GeAsSe (space group Pnna), I on Se's site, in the growth that favours it most; ML-r2SCAN+rVV10 with HSE06 band edges (remark: further charges may be stable); formation energy with Fermi level in mid gap: 1.6 eV
triclinic Fe₁₅PtHf₁₆O₄₈ (space group P1), (112) slab; ML-r²SCAN; surface energy: 1.3 J/m2